According to ML-r2SCAN+rVV10, LaCBr (C2/m, No. 12) has an unscreened plasma frequency of 3.13 eV.
At the ML-r2SCAN+rVV10 with HSE06 band edges level, the P-3m1 PtSe2(0001)/I4/mmm Ca4P2O(001) contact (remark: this method failed a lab check) shows an n-type Schottky barrier height of 1.53 eV.
At the ML-RPBE level, a (101)-oriented Cu4La3P4 surface (Immm, No. 71) shows an adsorption energy of atomic nitrogen at the GGA-RPBE level of -0.21 eV.
According to ML-r2SCAN, quasi-harmonic to first order, Al4PbO7 (I422, No. 97) has an average linear CTE at 300 K (r2SCAN) of 3.1 ppm/K.
According to ML-r2SCAN, SmPtB (Pnma) has an unscreened plasma frequency of 3.34 eV.
According to an ML model of the study of adsorption in HSE06+D4 (starting from r2SCAN's structures), a (10-11)-oriented Ga12Pd5La2 surface (R-3m, No. 166) has a HSE06-D4 E_ad of H of -0.29 eV.
According to ML-r2SCAN+U, VSr2AsO6 (Fm-3m, No. 225) has an effective mass of electrons of 1.87 m₀.
According to ML-r2SCAN, a (20-23)-oriented SrMgPO4F surface (P63mc, No. 186) has an ionisation energy of 6.09 eV.
According to ML-r2SCAN+rVV10, a (101)-oriented AuZn3O surface (I4/mcm, No. 140) has a work function Φ of 4.62 eV.
According to ML-r2SCAN+U and HSE06, Zn3W2O11Se (Cm, No. 8) has a high-frequency dielectric constant of 3.83.
At the ML-r2SCAN with HSE06 band edges level, a CoGa3/Ge(110) Schottky contact (remark: this method failed a lab check) shows an n-type Schottky barrier height of 0.59 eV.
At the ML model of an optimally tuned hybrid with spin-orbit coupling level, GeSeTe (C2/c, No. 15) shows a predicted band-gap energy of 1.46 eV.
At the ML-r2SCAN+rVV10 level, H22C31Cl2O9 (P2/m, No. 10) shows a G-modulus of 6.9 GPa.
At the ML-r2SCAN level, Se0.55Te0.21Ge0.13Sb0.11 glass (remark: a learned potential made the glass) shows a DC dielectric constant of 16.4.
According to ML-r2SCAN with hybrid band edges, amorphous Ca0.9Hf0.1O1.1 on InP (remark: a learned potential made the glass; this method failed a lab check) has an electron tunneling barrier of 2.09 eV.
At the ML-r2SCAN level, HfGaBiO5 (C2/c, No. 15) shows a static relative permittivity of 42.5.
At the ML-r2SCAN+U level, HfPt2Ce8O20 (C2/m, No. 12) shows a G-modulus of 73 GPa.
At the ML-r2SCAN level, GeSiSe3 (P21/c, No. 14) shows a static relative permittivity of 11.9.
According to ML-r2SCAN, a neutral vacancy on the O sublattice (VO) in silver antimonate (C2/c, No. 15) (O-rich conditions) has an energy of formation of 2.11 eV.
According to ML-r2SCAN+rVV10 with HSE06 band edges, I41/a CaMoO4(001)/I4/mcm RbN3(001) has a valence-band offset (CaMoO4 minus RbN3) of -1.54 eV.
According to ML-HSE06, YOI (Pca21) has a predicted band-gap energy of 4.05 eV.
At the ML-r2SCAN+rVV10 with HSE06 band edges level, P63/mmc Pt2B(10-10) on R-3m Bi2Se3(0001) (remark: this method failed a lab check) shows an n-type Schottky barrier height of -0.68 eV.
At the ML-r2SCAN level, zinc silicon phosphide (I-42d, No. 122) shows a static relative permittivity of 11.2.
At the ML-r2SCAN level, Y3ScS6 (R3) shows a formation energy per atom of -2.33 eV/atom.
At the ML-r2SCAN level, Ni3AlGe4 (Pmmm) shows a direction-averaged coefficient of linear thermal expansion (CLTE) at 300 K of 13.7 ppm/K.
At the ML-r2SCAN+rVV10 level, Fm-3m NbN(100) with a Pnnm FeAs2(101) overlayer (remark: this method failed a lab check) shows a separation work of 2.11 J m⁻².
According to ML-r2SCAN, DyO4N (Aem2, No. 39) (remark: 4f levels left out) has a predicted band-gap energy of 3.39 eV.
At the ML-r2SCAN+rVV10 level, Ag(001) deposited on NbN(110) (remark: this method failed a lab check) shows an ideal work of separation (W_sep) of 2.08 J m⁻².
At the ML-r2SCAN+rVV10 level, bilayer PbSb2S4 (remark: this method failed a lab check) shows an interfacial work of separation of 0.290 J m⁻².
According to ML-r2SCAN, MoSn4As6O24 (P-1, No. 2) (remark: without LO-TO splitting) has a maximum zone-center phonon frequency (no LO-TO splitting) of 984 1/cm.
According to ML-r2SCAN, a-SiO2/(Bi,La)O_x/a-HfO2 (Bi:La = 50:50 in the interlayer) (remark: a learned potential made the glass; this method failed a lab check; the HfO2 is largely crystalline) has a V_t shift of -0.713 V.
At the ML-HSE06 level, Ni3Sc2La4O12 (P-1, No. 2) shows a high-frequency dielectric constant of 4.52.